ML estimates for materials that may not exist

[ML-r²SCAN with HSE06's shift] amorphous Hf0.7Al0.14Si0.08Zr0.08Ox (remark: a learned potential made the glass; this method failed a lab check): predicted Tauc gap = 5.52 eV
[ML-DFT (r2SCAN)] W–Al glass (66 at.% W and 34 at.% Al) (remark: a learned potential made the glass): density = 13.78 g cm⁻³
[ML-HSE06, on the structure from r²SCAN] Fe3 Gd1 O6 [Pnma]: high-frequency dielectric constant (HSE06) = 5.52
[ML-HSE06+D3] beryllium silicon nitride (BeSiN2) [I-42d]: predicted bandgap energy = 4.93 eV
[ML-DFT (r2SCAN)] Y2AgO4 [I4/mmm], (101) surface: work function φ = 5.29 eV
[ML-r²SCAN+rVV10 with HSE06 band edges] monolayer GaS on Zr(0001) (remark: this method failed a lab check): n-type barrier height = 1.69 eV
[ML-DFT (r2SCAN)] Al1 Cu2 O7 Sr2 Y1 [Ima2]: predicted bandgap energy = 0.61 eV
[ML-DFT (r2SCAN)] Ca2 Ge2 O10 Pt1 Ti1 [P-1]: static dielectric constant = 16.9
[ML-DFT (r2SCAN)] Br5 Cl1 Sr2 [C2/c], (311) face: surface formation energy = 0.16 J/m2
[ML-r²SCAN+rVV10] amorphous Sb11Ga55Sn34 (remark: a learned potential made the glass): E_form = 0.15 eV per atom
[ML-r²SCAN+rVV10 with HSE06 band edges] interface between Rh(001) and zinc blende-type BP(110): n-type barrier height = 1.52 eV
[ML-DFT (r2SCAN)] interface between AlMo and a-HfSiO4 (remark: a learned potential made the glass; this method failed a lab check): effective work function of the metal on the dielectric = 3.98 eV
[ML-DFT (r2SCAN)] Al25 Co21 Fe6 Ge2 [Pmmm], neutral Co vacancy defect, μ_Co at the Co-rich limit: ΔE_f = 0.51 eV
[ML-DFT (r2SCAN)] K1 Pa1 Pd1 S3 [Cmcm], at 300 kelvin: lattice thermal conductivity κ_l in the absence of isotopic disorder = 1.57 W/mK
[ML-r²SCAN+rVV10 with HSE06 band edges] Si2N2O(100) covered by Ag(100) (remark: this method failed a lab check): n-type barrier height = 3.96 eV
[ML-DFT (r2SCAN)] Ru4 Sc4 Tc5 W12 [Pnma], (210) face: surface formation energy = 3.03 J/m2